Estimates for ideal, clean interfaces

ML-predicted r2SCAN+rVV10 run on Os(0001) on a TaS2(0001) substrate finished: work of interfacial separation = 2 J m-2
ML-predicted r2SCAN+rVV10 run on Ta2C(01-11) on an YPt2(110) substrate finished: work of interfacial separation = 3.6 J m-2
ML-predicted r2SCAN+rVV10 run on CdSiAs2(101) on a Zn2SnO4(001) [spinel (100)] substrate finished: work of interfacial separation = 0.9 J m-2
ML-predicted r2SCAN+rVV10 run on GdSb(100) on a LaZn(111) substrate finished: work of interfacial separation = 1.9 J m-2